orthorhombic La3Zn9Sn2 (No. 71) / ML-r2SCAN / daylight transmission at 10 nm thickness 19.0 %
monoclinic Y6AsP3Te2 (No. 12) / ML-r2SCAN / daylight transmission at 10 nm thickness 51.7 %
Sr3CaAgGe8Ir3Au4 (I4mm) / ML-r2SCAN / daylight transmission at 10 nm thickness 36.8 %
tetragonal Mn5SiC2 (No. 140) / ML-r2SCAN / daylight transmission at 10 nm thickness 22.5 %
monoclinic MgTi2Pd8 (No. 12) / ML-r2SCAN / daylight transmission at 10 nm thickness 15.9 %
tetragonal RbSrAgCu (No. 99) / ML-r2SCAN / daylight transmission at 10 nm thickness 43.1 %
orthorhombic Sr2NaN (No. 63) / ML-r2SCAN / daylight transmission at 10 nm thickness 61.7 %
tetragonal RhZnGa4 (No. 123) / ML-r2SCAN / daylight transmission at 10 nm thickness 25.1 %